Surrogate-model predictions

Compound & Method & Work of separation [J/m²] \\
\hline
TaN(11$\bar{2}$0) (P$\bar{6}$2m) grown on face-centered cubic Th(110) & estimated r²SCAN+rVV10 & 3.02 \\